Output of a DFT surrogate for known or invented materials:

compound, symmetry, case, method, remark, (1+/0) level relative to the valence band maximum [eV]
Cs-Li-Bi compound CsLi2Bi, "P21/m, monoclinic", Bi antisite on the Cs site (BiCs), ML-DFT-HSE06, further charges may be stable, 0.21
CaSc2O4, Pnma, Y on Ca's site, ML-r2SCAN with HSE06 band edges, further charges may be stable, 4.95
Mg2SeO, "P3m1, trigonal", Se antisite on the Mg site (SeMg), ML-r2SCAN+rVV10 with HSE06 band edges, further charges may be stable, 0.99
Ca4P6O19, "P-1, triclinic", F on the O site (FO), ML-DD-RSH-CAM, further charges may be stable, 6.59
SeZn2O3, "Imm2, orthorhombic", O-site vacancy (VO), ML-DFT-HSE06, further charges may be stable, 1.11
WMoS4, Cmm2, interstitial H, ML-r2SCAN+rVV10 with HSE06 band edges, further charges may be stable, 0.95
wurtzite-derived MoZn3N4, -, interstitial Mo (Mo(i)), ML-DFT-HSE06, further charges may be stable, 2.61
Sr3WO6, R-3, F on O's site, ML-r2SCAN with HSE06 band edges, further charges may be stable, 3.77
gallium aluminum oxide GaAl3O6, "P21/m, monoclinic", interstitial O (O(i)), ML-DFT-HSE06, further charges may be stable, 1.20
tantalum trisulphide, "P-1, triclinic", Cl on the S site (ClS), ML-DD-RSH-CAM, further charges may be stable, 0.48
PtTi2O6, C2/c, F on O's site, ML-r2SCAN with HSE06 band edges, further charges may be stable, 2.06
promethium yttrium oxide PmYO4, "Cmmm, orthorhombic", O-site vacancy (VO), ML-r2SCAN with HSE06 band edges, further charges may be stable; 4f levels left out, 1.36
Rb2MgSiS4, Fddd, interstitial S, ML-r2SCAN+rVV10 with HSE06 band edges, further charges may be stable, 0.49
InAl3As4, P-43m, As on In's site, ML-r2SCAN with HSE06 band edges, further charges may be stable, 1.08
Cd2BO3Br, "P321, trigonal", Br-site vacancy (VBr), ML-DFT-HSE06, further charges may be stable, 3.21
CaInF5, C2/c, interstitial H, ML-r2SCAN with HSE06 band edges, further charges may be stable, 5.51
Al4BaP4Se, "R3m, rhombohedral", Se antisite on the P site (SeP), ML-DFT-HSE06, further charges may be stable, 1.81
tritin tetranitride, "Fd-3m, cubic", P on the N site (PN), ML-r2SCAN with HSE06 band edges, further charges may be stable, 0.88
lead monoselenide, "Fm-3m, cubic", Cl on the Se site (ClSe), ML-DD-RSH-CAM, further charges may be stable, 0.67
paraelectric strontium bismuth niobium oxide, -, interstitial O (O(i)), ML-DFT-HSE06, further charges may be stable, 0.83
beta-lithium boronitride, -, Rh on the Li site (RhLi), ML-DFT-HSE06, further charges may be stable, 2.21
beryllium zinc selenide BeZn7Se8, "F-43m, cubic", Se antisite on the Zn site (SeZn), ML-DFT-HSE06, further charges may be stable, 0.60
Na2KBO3, "Pmmn, orthorhombic", Cl on the O site (ClO), ML-r2SCAN with HSE06 band edges, further charges may be stable, 3.85
lapieite (NiCuSbS3), -, Te on the Sb site (TeSb), ML-DFT-HSE06, further charges may be stable, 0.91
Ag5Hf2Ca2Ge2O13, "P41, tetragonal", O-site vacancy (VO), ML-DD-RSH-CAM, further charges may be stable, 1.56
C6H6CrN4S2, "P212121, orthorhombic", Pd on the N site (PdN), ML-r2SCAN with HSE06 band edges, further charges may be stable, 0.61
strontium pyroantimonate weberite, -, H at an interstitial site (H(i)), ML-DD-RSH-CAM, further charges may be stable, 4.86
calcium copper zinc arsenide Ca3Cu2Zn2As4, "P-3m1, trigonal", Al on the Zn site (AlZn), ML-DFT-HSE06, further charges may be stable, 0.65
C2ZrO5, "Cmcm, orthorhombic", interstitial C (C(i)), ML-r2SCAN with HSE06 band edges, further charges may be stable, 2.83
Al2Cu2Te3Se, "C2, monoclinic", Mg on the Cu site (MgCu), ML-r2SCAN+rVV10 with HSE06 band edges, further charges may be stable, 1.92
Bi(BF4)3, P63/m, F vacancy, ML-DD-RSH-CAM, further charges may be stable, 8.32